Machine-learning estimates, not calculations

According to ML-DFT-HSE06, oxygen-vacancy-assisted migration of oxygen-site selenium in α-quartz SiO₂ (space group No. 154) (+2 charge state) has a migration barrier of 3.85 eV.

At the estimated DFT-r2SCAN level, zirconium-vacancy-assisted migration of zirconium-site phosphorus in rock-salt ZrN (space group No. 225) shows a migration barrier of 2.91 eV.

At the estimated DFT-HSE06 level, arsenic replacing oxygen paired with beryllium replacing titanium in anatase TiO₂ shows a binding energy (positive if they attract) (Fermi level at the conduction band's bottom) of 0.48 eV.

According to ML-predicted DFT-HSE06, boron on the nitrogen site paired with lithium replacing boron in h-BN (space group No. 194) has a binding energy (positive if they attract) (between neutral defects) of 3.84 eV.

According to surrogate DFT-HSE06, iron replacing zinc paired with a zinc monovacancy in wurtzite ZnO (space group No. 186) (remark: shallow levels aren't counted) has a transition level above valence band (0/-1) of 1.05 eV.

At the surrogate DFT-HSE06 level, fluorine replacing silicon paired with fluorine in an interstitial position in 3C-SiC (space group No. 216) shows a binding energy (positive if they attract) (F_Si(+1) + F_i(-1) → F_Si–F_i(0)) of 2.8 eV.

According to estimated DFT-HSE06, diffusion of interstitial gold in bixbyite Y₂O₃ (space group No. 206) (+3 charge state) has a migration barrier of 1.58 eV.

According to ML-estimated DFT-r2SCAN, diffusion of interstitial gold in orthorhombic YF₃ (space group No. 62) (+3 charge state) has a migration barrier of 1.99 eV.

At the ML-DFT-HSE06 level, diffusion of interstitial aluminum in β-Ga₂O₃ (space group No. 12) (+1 charge state) shows a migration barrier of 1.22 eV.

According to estimated DFT-HSE06, fluorine in an interstitial position paired with lithium in an interstitial position in diamond-cubic Ge has a binding energy (positive if they attract) (F_i(-1) + Li_i(+1) → F_i–Li_i(0)) of 0.55 eV.

According to ML-DFT-HSE06, carbon replacing aluminum paired with sulfur replacing oxygen in corundum (Al₂O₃) has a binding energy (positive if they attract) (between neutral defects) of 1.99 eV.

At the ML-DFT-r2SCAN level, Sb migration by the interstitial mechanism in CaF2 (space group Fm-3m) (fluorite-type, charge -1) shows a migration barrier of 0.77 eV.

According to ML-predicted DFT-HSE06, carbon replacing sulfur paired with carbon replacing tungsten in tungstenite (WS₂) (space group No. 194) (remark: shallow levels aren't counted) has a transition level above valence band (-1/-2) of 1.08 eV.

According to ML-estimated DFT-r2SCAN, S migration by the interstitial mechanism in GaP (space group F-43m) (zinc-blende, charge -2) has a migration barrier of 1.14 eV.

According to estimated DFT-HSE06, lanthanum replacing cadmium paired with zirconium replacing cadmium in sphalerite-type CdTe (remark: shallow levels aren't counted) has a transition level above valence band (+3/+1) of 1.14 eV.

According to ML-DFT-HSE06, La on Hf's site next to Na on Hf's site in HfSiO4 (space group I41/amd) has a binding energy (positive if they attract) (Fermi level at the valence band's top) of 0.08 eV.